Estimates for ideal, clean interfaces

Task: estimate the ML-estimated r2SCAN+rVV10 result for BaAg₂(011) on Nb₅Si₃(101).
Answer: separation work 1.76 J m-2

Task: estimate the ML-estimated r2SCAN+rVV10 result for TaIr₃(100) on Ta₂O₅(110) (remark: this method failed a lab check: work of separation).
Answer: separation work 2.25 J m-2

Task: estimate the ML-estimated r2SCAN+rVV10 result for Ni(111) on NaTaO3(001) (orthorhombic perovskite structure) (remark: this method failed a lab check: a work of adhesion's change between two substrates).
Answer: ideal work of separation (W_sep) 1.24 J m-2

Task: estimate the ML-estimated r2SCAN+rVV10 result for Mo₂N(001) on LuS(100).
Answer: separation work 1.84 J m-2

Q: What does ML-estimated r2SCAN+rVV10 give for HfTe₃(001) on Y₄C₅(010)?
A: The separation work is 1.58 J m-2.

Task: estimate the ML-estimated r2SCAN+rVV10 result for V₃Si(111) on Na₂O(111) (remark: this method failed a lab check: work of separation).
Answer: separation work 1.89 J m-2

Task: estimate the ML-estimated r2SCAN+rVV10 result for P63/mmc NbSe2(0001) on I4/mcm Cr5B3(101).
Answer: separation work 2.06 J m-2

Q: What does ML-estimated r2SCAN+rVV10 give for TmMg(110) on Ca₄P₂O(001) (remark: this method failed a lab check: work of separation)?
A: The separation work is 1.07 J m-2.

Q: What does ML-estimated r2SCAN+rVV10 give for Fm-3m Pb(111) on P6/mmm SrPd5(11-21)?
A: The separation work is 2.34 J m-2.

Q: What does ML-estimated r2SCAN+rVV10 give for ScSe(100) on PbBrF(001) (remark: this method failed a lab check: work of separation)?
A: The separation work is 0.32 J m-2.

Task: estimate the ML-estimated r2SCAN+rVV10 result for Re(101̄1) on TaC(100).
Answer: separation work 3.64 J m-2

Task: estimate the ML-estimated r2SCAN+rVV10 result for NaTmS₂(101̄4) on Si₃Ge(110) [diamond structure (100)].
Answer: separation work 1.12 J m-2

Q: What does ML-estimated r2SCAN+rVV10 give for TaNi₂(001) on LiPd(0001)?
A: The separation work is 3.42 J m-2.

Q: What does ML-estimated r2SCAN+rVV10 give for P6/mmm LaGa2(10-12) on Pm-3m LaCd(100)?
A: The separation work is 2.17 J m-2.

Q: What does ML-estimated r2SCAN+rVV10 give for TaB₂(0001) on ZnSe(111)B (remark: this method failed a lab check: work of separation)?
A: The separation work is 2.63 J m-2.

Task: estimate the ML-estimated r2SCAN+rVV10 result for Pm-3n Nb3Au(110) on Pm-3m PdCu3(110).
Answer: separation work 4.67 J m-2

Q: What does ML-estimated r2SCAN+rVV10 give for Immm V3B4(001) on F-43m BeS(100) (remark: this method failed a lab check: work of separation)?
A: The separation work is 2.38 J m-2.

Q: What does ML-estimated r2SCAN+rVV10 give for Li(100) on Mo₃Te₄(101̄1)?
A: The separation work is 2.02 J m-2.

Task: estimate the ML-estimated r2SCAN+rVV10 result for Co₂FeSi(111) on LaOF(101) (remark: this method failed a lab check: work of separation).
Answer: separation work 1.45 J m-2

Task: estimate the ML-estimated r2SCAN+rVV10 result for NiB(110) on Li(110).
Answer: separation work 2.84 J m-2

Q: What does ML-estimated r2SCAN+rVV10 give for ZrGe(010) on Cu₃Ge(001)?
A: The separation work is 2.41 J m-2.

Task: estimate the ML-estimated r2SCAN+rVV10 result for La(001) on LaPO4(010) (monazite structure) (remark: this method failed a lab check: a work of adhesion's change between two substrates).
Answer: ideal work of separation (W_sep) 0.82 J m-2

Task: estimate the ML-estimated r2SCAN+rVV10 result for Ti₂GaC(0001) on As₂Te₃(100) (remark: this method failed a lab check: work of separation).
Answer: separation work 3.29 J m-2

Task: estimate the ML-estimated r2SCAN+rVV10 result for LaP(100) on KCl(100).
Answer: separation work 0.62 J m-2

Q: What does ML-estimated r2SCAN+rVV10 give for WB(001) on NdGa₂(0001)?
A: The separation work is 3.42 J m-2.

Q: What does ML-estimated r2SCAN+rVV10 give for ZrSiS(001) on tetragonal MoO₂(001)?
A: The separation work is 1.67 J m-2.

Task: estimate the ML-estimated r2SCAN+rVV10 result for Y₅Ge₃(0001) on Zr(0001).
Answer: separation work 2.78 J m-2

Q: What does ML-estimated r2SCAN+rVV10 give for the fluorite-type SrF₂(110)–Zr(0001) interface (remark: this method failed a lab check: a work of adhesion's change between two substrates)?
A: The ideal work of separation (W_sep) is 0.89 J m-2.

Q: What does ML-estimated r2SCAN+rVV10 give for CoSi(100) on CoAl(100)?
A: The separation work is 4.93 J m-2.

Task: estimate the ML-estimated r2SCAN+rVV10 result for I41md NbP(103) on I4/mcm Mo5Ge3(100).
Answer: separation work 2.22 J m-2

Q: What does ML-estimated r2SCAN+rVV10 give for Pt(111) on LaPb₃(111)?
A: The separation work is 2.99 J m-2.

Q: What does ML-estimated r2SCAN+rVV10 give for SiTe₂(0001) on Ca₄As₂O(001) (remark: this method failed a lab check: work of separation)?
A: The separation work is 0.62 J m-2.